Approximate values: calculated results with some random noise added.

Approximate HSE06 energy of segregation from the germanium interior to the interface for substitutional Se on Ge or Si sites at the Ge/Si₀.₂₅Ge₀.₇₅(001) interface (1.59·10¹⁴ at./cm²) (remark: the alloy is an ordered stand-in): about -0.1 eV.
When aluminum substituted for gallium or indium at the interface between In₀.₂₅Ga₀.₇₅As and the GaAs(001) substrate (1.56·10¹⁴ at./cm²) is treated with approximate HSE06, the ΔE_seg (In₀.₂₅Ga₀.₇₅As bulk → interface) is -0.04 eV.
Approximate r²SCAN puts the ΔE_seg (Si₀.₅Ge₀.₅ bulk → interface) for Tl in place of Ge or Si at the interface of Si0.5Ge0.5 on Si(110) (1.19×10¹⁴ per cm²) (remark: the alloy is an ordered stand-in) at 0.1 eV.
With exchange and correlation described by approximate r²SCAN, the ΔE_seg (Al₀.₂₅Ga₀.₇₅As bulk → interface) for Cl as an interstitial at the interface of Al0.25Ga0.75As on GaAs(001) (1.56×10¹⁴ per cm²) is -0.09 eV.
Method: approximate r²SCAN; property: ΔE_seg (In₀.₅Al₀.₅As bulk → interface); structure: an interstitial copper atom at the interface of In₀.₅Al₀.₅As grown on (001)-oriented InP (0.72·10¹⁴ at./cm²); value: 0.0 eV.
Approximate HSE06 puts the ΔE_seg (GaAs bulk → interface) for boron substituted for aluminum or gallium at the interface between Al₀.₂₅Ga₀.₇₅As and the GaAs(001) substrate (1.56·10¹⁴ at./cm²) at -0.03 eV.
Using approximate HSE06, we find that the ΔE_seg (In₀.₂₅Ga₀.₇₅N bulk → interface) for beryllium substituted for gallium or indium at the interface between In₀.₂₅Ga₀.₇₅N and the GaN(0001) substrate (2.85·10¹⁴ at./cm²) is about 0.1 eV.
System: Al in place of Ga or In at the interface of In0.5Ga0.5P on GaAs(001) (0.78×10¹⁴ per cm²); functional: approximate r²SCAN; ΔE_seg (GaAs bulk → interface): about -0.08 eV.
When Ge on (111) Si with Al substitution for either Ge or Si at the interface (1.95·10¹⁴ at./cm²) is treated with approximate r²SCAN, the energy of segregation from the silicon interior to the interface is -0.63 eV.
If approximate r²SCAN is used for an interstitial F atom at the GaAs-on-Ge(110) interface (1.46·10¹⁴ at./cm²), the resulting ΔE_seg (GaAs bulk → interface) is -0.15 eV.
For Cd in place of Al or Ga at the interface of AlAs on GaAs(001) (0.78×10¹⁴ per cm²), the approximate r²SCAN ΔE_seg (AlAs bulk → interface) is -0.07 eV.
The ΔE_seg (Si₀.₂₅Ge₀.₇₅ bulk → interface) that approximate r²SCAN assigns to substitutional In on Ge or Si sites at the Ge/Si₀.₂₅Ge₀.₇₅(001) interface (1.59·10¹⁴ at./cm²) (remark: the alloy is an ordered stand-in) is about -0.14 eV.
